ML-DFT (r2SCAN) gives the Ni$_{3}$Si–a-ZrO$_{2}$ interface (remark: a learned potential made the glass) a rigid work of separation of 1.70 J m⁻².
ML-DFT (r2SCAN) gives crystalline Ir3Ni on amorphous Al2O3 with 7 O/nm² between them (remark: a learned potential made the glass) a rigid work of separation of 1.34 J m⁻².